Crystal & Theory & Remark & Electron barrier [eV] \\
\hline
NbCrN on α-Ga$_{2}$O$_{3}$(11$\bar{2}$0) & ML-r2SCAN with HSE06 band edges & this method failed a lab check & 0.42 \\
Y$_{3}$Ge$_{5}$ on AlGaAs$_{2}$(110) & ML-r2SCAN with HSE06 band edges & this method failed a lab check & 0.85 \\